Machine-learning estimates, not calculations

| Compound | Functional | Remark | Result |
|---|---|---|---|
| Fe(110) with a CoB(110) overlayer | ML-r2SCAN+rVV10 | - | work per unit area to separate the interface into two free surfaces 4.6 J/m2 |
| CuInS2(103) with an YSi(010) overlayer | ML-r2SCAN+rVV10 | this method failed a lab check: work of separation | work per unit area to separate the interface into two free surfaces 2.1 J/m2 |
| AgInS2(101) with an InP(110) overlayer | ML-r2SCAN+rVV10 | - | work per unit area to separate the interface into two free surfaces 0.8 J/m2 |
| Fm-3m Pt(111) on P-3m1 Co2AlSi2(11-20) | ML-r2SCAN+rVV10 | - | work per unit area to separate the interface into two free surfaces 4 J/m2 |
| P4/mmm CoPt(001) on I-42m Cu2CdSiTe4(001) | ML-r2SCAN+rVV10 | this method failed a lab check: work of separation | work per unit area to separate the interface into two free surfaces 2.4 J/m2 |
| YPt2(111) with an AuSn4(010) overlayer | ML-r2SCAN+rVV10 | - | work per unit area to separate the interface into two free surfaces 2.2 J/m2 |
| SrO(100) with a CaCd2As2(0001) overlayer | ML-r2SCAN+rVV10 | - | work per unit area to separate the interface into two free surfaces 0.8 J/m2 |
| Be(0001) on Ni2B(112) (CuAl2 structure) | ML-r2SCAN+rVV10 | this method has passed no lab check, and failed one on pairs that react | reversible work per unit area to separate the interface into two free surfaces 3.9 J/m2 |
| I4/mmm Pt2Si(101) on C2/m Ta2Te3(20-1) | ML-r2SCAN+rVV10 | - | work per unit area to separate the interface into two free surfaces 0.9 J/m2 |
| YH2(110) with a TbHg(111) overlayer | ML-r2SCAN+rVV10 | - | work per unit area to separate the interface into two free surfaces 1.9 J/m2 |
| ZnGeP2(101) with a TaRu(110) overlayer | ML-r2SCAN+rVV10 | this method failed a lab check: work of separation | work per unit area to separate the interface into two free surfaces 2.9 J/m2 |
| Cmcm NbB(111) on I41/a ZrGeO4(103) | ML-r2SCAN+rVV10 | this method failed a lab check: work of separation | work per unit area to separate the interface into two free surfaces 2.8 J/m2 |
| Ni(111) on Mo2C(111) (ζ-Fe2N structure) | ML-r2SCAN+rVV10 | this method has passed no lab check, and failed one on pairs that react | reversible work per unit area to separate the interface into two free surfaces 3.6 J/m2 |
| Fe3Al(100) with a LaSb(100) overlayer | ML-r2SCAN+rVV10 | - | work per unit area to separate the interface into two free surfaces 2 J/m2 |
| I41/amd HfSiO4(100) on Pnnm CaBr2(010) | ML-r2SCAN+rVV10 | - | work per unit area to separate the interface into two free surfaces 0.6 J/m2 |
| Ar(111) with an AlNbO4(20-1) overlayer | ML-r2SCAN+rVV10 | - | work per unit area to separate the interface into two free surfaces 0.2 J/m2 |
| BaMg2Sb2(0001) with a Pt2Ge(10-10) overlayer | ML-r2SCAN+rVV10 | this method failed a lab check: work of separation | work per unit area to separate the interface into two free surfaces 2 J/m2 |
| CaSe(100) with a ZrCoBi(100) overlayer | ML-r2SCAN+rVV10 | - | work per unit area to separate the interface into two free surfaces 1.5 J/m2 |
| La2Si2O7(011) with a Nb3Te(100) overlayer | ML-r2SCAN+rVV10 | this method failed a lab check: work of separation | work per unit area to separate the interface into two free surfaces 1.5 J/m2 |
| Fm-3m ErAs(100) on P4/nmm BiOI(001) | ML-r2SCAN+rVV10 | this method failed a lab check: work of separation | work per unit area to separate the interface into two free surfaces 0.5 J/m2 |
| FeGa3(001) with a Cu(100) overlayer | ML-r2SCAN+rVV10 | this method failed a lab check: work of separation | work per unit area to separate the interface into two free surfaces 2.7 J/m2 |
| Fm-3m DyH2(110) on Fm-3m Pb(111) | ML-r2SCAN+rVV10 | - | work per unit area to separate the interface into two free surfaces 0.9 J/m2 |
| Pm-3m KMgF3(110) on F-43m InSb(110) | ML-r2SCAN+rVV10 | - | work per unit area to separate the interface into two free surfaces 0.4 J/m2 |
| LiBr(100) with a PtIn2(111) overlayer | ML-r2SCAN+rVV10 | this method failed a lab check: work of separation | work per unit area to separate the interface into two free surfaces 0.3 J/m2 |
| Cd(0001) on Co-ended CoSi(111) (FeSi structure) | ML-r2SCAN+rVV10 | this method has passed no lab check, and failed one on pairs that react | reversible work per unit area to separate the interface into two free surfaces 1.7 J/m2 |
| MgB2(10-11) with a LaS(100) overlayer | ML-r2SCAN+rVV10 | - | work per unit area to separate the interface into two free surfaces 1.3 J/m2 |
| NbB(111) with an AlB2-type YSi2(10-11) overlayer | ML-r2SCAN+rVV10 | - | work per unit area to separate the interface into two free surfaces 3.1 J/m2 |
| Im-3m Nb(110) on P63/mmc Hf2S(10-12) | ML-r2SCAN+rVV10 | - | work per unit area to separate the interface into two free surfaces 3.5 J/m2 |
| CoGe2(201) with a Cu15Si4(110) overlayer | ML-r2SCAN+rVV10 | - | work per unit area to separate the interface into two free surfaces 2.4 J/m2 |
| Dy2O3(110) with a CoPt(101) overlayer | ML-r2SCAN+rVV10 | this method failed a lab check: work of separation | work per unit area to separate the interface into two free surfaces 1.4 J/m2 |
| V3B2(100) with a ScTe(10-11) overlayer | ML-r2SCAN+rVV10 | - | work per unit area to separate the interface into two free surfaces 2.9 J/m2 |
| SiTe2(0001) with a LaBi(100) overlayer | ML-r2SCAN+rVV10 | - | work per unit area to separate the interface into two free surfaces 0.9 J/m2 |